AgY (P63/mmc) was studied in ML-r2SCAN+rVV10, where its bulk modulus equals 68 GPa.

Within ML-DFT-r2SCAN, Ba3Ge6O12N2 (R-3) is found to have a bulk modulus of 69 GPa.